Neural-network predictions for real and hypothetical materials (not first-principles results):

When Rb4LiCe3S8 (space group R-3m) is calculated with ML-DFT-HSE06, the predicted band gap is 0.00 eV.
When orthorhombic ZrSi(010)/cubic CdTe(100) is calculated with ML-r²SCAN+rVV10 with HSE06 band edges (remark: this method failed a lab check), the electron barrier is 0.56 eV.